Estimated by a model fitted to DFT

ML-estimated HSE06 predicts that a complex of S at a Ge site and Te in place of one Ge atom in germanium has a binding energy (positive if they attract) (S_Ge(0) + Te_Ge(+2) + 2 e⁻ → S_Ge–Te_Ge(0)) of 1.67 eV.